- hafnium pyroarsenate (HfAs2O7) (P-1, No. 2): ML-B3LYP density ρ 4.7 g cm⁻³
- Ni3PtGa4 (R3, No. 146): ML-DFT-r2SCAN interband ε2 at 3 eV 15
- NaPrSnSe3 (P3m1, No. 156): ML-r²SCAN+rVV10 energy distance from the lowest conduction band to the next 0.6 eV
- Cu2InAlSe4 (I-4, No. 82): ML-DFT-r2SCAN Fröhlich coupling constant α for holes 0.5